Au6CrPd (space group P4/mmm, tetragonal); ML-DFT (r2SCAN) (remark: probably metallic, and in good metals electrons carry most of the heat); minimum lattice thermal conductivity: 0.49 W/(m·K)